Estimated by a model fitted to DFT

fcc palladium(111)/hexagonal titanium diboride (0001) junction | ML-estimated r2SCAN+rVV10 | work of separation 5.95 J/m²
hexagonal hafnium(0001)/bcc lithium(111) junction | ML-estimated r2SCAN+rVV10 | work of separation 1.77 J/m²
P42/mnm MgF2(110) on F-43m HfPdSn(100) | ML-estimated r2SCAN+rVV10 | work of separation 0.81 J/m²
Fm-3m NbN(100) on P63/mmc Nb2GaC(0001) | ML-estimated r2SCAN+rVV10 | work of separation 3.32 J/m²